Neural-network predictions for real and hypothetical materials (not first-principles results):

monoclinic Al2Ti4O11 in C2/c by ML-HSE06 -> estimated E_gap 4.26 eV
monoclinic K3SnSF5 in P21 by ML-DD-RSH-CAM with spin-orbit coupling -> estimated E_gap 6.71 eV
orthorhombic Li2GaRhCe2O8 in Cmc21 by ML-HSE06 -> estimated E_gap 2.43 eV
trigonal DyZr3N2 in P-3m1 by ML-HSE06 (remark: 4f levels left out) -> estimated E_gap 0.00 eV
Ba2CeOsO6 in Fm-3m by ML-HSE06 -> estimated E_gap 0.98 eV
rhombohedral hydrogen silsesquioxane in R3m by ML-HSE06 -> estimated E_gap 7.81 eV
monoclinic Si2Se3 in C2 by ML-HSE06 -> estimated E_gap 2.78 eV
orthorhombic CaCdSnS4 in Pmc21 by ML-HSE06 -> estimated E_gap 1.80 eV
tetragonal Sc2ZrPtO in P4/mmm by ML-HSE06 -> estimated E_gap 0.00 eV
monoclinic AuZn4Ir2 in C2/m by ML-HSE06 -> estimated E_gap 0.00 eV
tetragonal Mg11Hg4SnS16 in P-4m2 by ML-HSEsol -> estimated E_gap 0.88 eV
Bi6O6TeI4 in R-3m by ML-HSE06 -> estimated E_gap 1.59 eV